Q: What does ML-r²SCAN with HSE06's shift give for non-crystalline 54.8TiO₂–20.4SiO₂–17.2ZrO₂–7.5Al₂O₃ (mol%) (remark: a learned potential made the glass; this method failed a lab check)?
A: The predicted optical band gap Eg from the Tauc plot is 4.27 eV.